Formula	Functional	Remark	Result
Ge/Zn$_{0.375}$Mg$_{0.625}$Se$_{0.75}$Te$_{0.25}$ interface, pseudomorphic on GaAs(110)	ML-HSE06+SOC	this method failed a lab check	valence band offset E$_{v}$(Ge) − E$_{v}$(Zn$_{0.375}$Mg$_{0.625}$Se$_{0.75}$Te$_{0.25}$) 1.5 eV
a-Mg$_{0.9}$Ba$_{0.1}$O on a GaN substrate	ML-r²SCAN with hybrid band edges	a learned potential made the glass; this method failed a lab check	electron injection barrier 1.1 eV
Sb(0001) on BaO(110) (rock salt structure)	ML-r²SCAN+rVV10	this method failed a lab check	work of separation 0.8 J m⁻²
AuSb2 on AlP(001)	ML-r2SCAN	-	γ$_{int}$ 0.9 J m⁻²